# Surrogate-model predictions for known or invented materials (not first-principles results)

ML-r2SCAN on a learned potential's paths run on tetragonal Cs₂UO₄ (space group I4/mmm), oxygen vacancy hopping, ion charge: -2, path: the easiest finished: migration barrier = 0.74 eV
ML-r2SCAN on a learned potential's paths run on rhombohedral ScGe₂ (space group R3̄m), germanium diffusing interstitially, path: the easiest finished: migration barrier = 0.22 eV
ML-HSE06 on a learned potential's paths run on hexagonal PrGdO₃ (space group P6₃/mmc), praseodymium vacancy hopping, ion charge: 3, path: the easiest finished: migration barrier = 2.83 eV
ML-HSE06 on a learned potential's paths run on hexagonal CdSe (space group P6₃mc), selenium diffusing interstitially, path: the easiest finished: migration barrier = 0.30 eV
ML-r2SCAN+rVV10 on a learned potential's paths run on hexagonal CsTaS₃ (space group P6₃mc), tantalum diffusing interstitially, ion charge: 1, path: the easiest finished: migration barrier = 1.21 eV
ML-HSE06 on a learned potential's paths run on tetragonal PtO (space group P4₂/m), platinum diffusing interstitially, ion charge: 2, path: the easiest finished: migration barrier = 0.85 eV
ML-HSE06 on a learned potential's paths run on tetragonal Cd₂OTe (space group I4̄2d), oxygen vacancy hopping, ion charge: -2, path: the easiest finished: migration barrier = 1.30 eV
ML-r2SCAN on a learned potential's paths run on tetragonal Zn₂Rh₅GeB₂ (space group P4/mbm), boron vacancy hopping, path: the easiest finished: migration barrier = 2.25 eV